Properties predicted by machine learning for possibly hypothetical materials

ML-DFT-r2SCAN run on molybdenum containing dissolved calcium at 400 kelvin finished: intergranular segregation free energy = -1.53 eV
ML-r2SCAN+rVV10 run on BaAl10SbAs9 (space group Cm, no. 8) (remark: without LO-TO splitting) finished: highest phonon wavenumber at q = 0 (without LO–TO splitting) = 411 1/cm
ML-DFT-HSE06 run on BaSe3 (space group P-421m), I on Se's site (remark: further charges may be stable) finished: ε(+/0) − Ev = 1.00 eV
ML-r2SCAN+rVV10 run on Sb (space group R-3m, no. 166), dilute Cu impurity finished: solution enthalpy referenced to the pure solute element = 1.14 eV
ML-DFT-r2SCAN run on K3SrGa5O10 (space group Cc) finished: conduction-band effective mass = 0.40 m_e
ML-r2SCAN+rVV10 run on CsZn14Cd7Sb7PI24 (space group P1, no. 1) finished: enthalpy of formation = -0.50 eV per atom
ML-r2SCAN with HSE06's shift run on Ta–Zr–Ti–Si–O glass (17.6 at.% Ta, 9.7 at.% Zr, 1.5 at.% Ti, 1.5 at.% Si and 69.6 at.% O) (remark: a learned potential made the glass; this method failed a lab check) finished: estimated E_Tauc = 4.67 eV
ML-r2SCAN+rVV10 run on GaP (110) on BaSnO3 (110) (remark: this method failed a lab check) finished: W_sep = 1.41 J m-2
ML-DFT-r2SCAN run on Si12Ni9BIr4Ru3 (space group P21/m, no. 11) finished: electrical resistivity at 300 K = 40.1 μΩ cm
ML-r2SCAN+rVV10 run on MnBiSn (space group C2/m), (010) surface finished: work function φ = 4.25 eV
ML-DFT-r2SCAN run on PrTi5Si2Ge (space group P-6c2, no. 188) finished: enthalpy of formation = -0.62 eV per atom
ML-DFT-r2SCAN run on RbTaO3 (space group P-1), (01-1) surface, from the bulk band edges finished: IP = 4.88 eV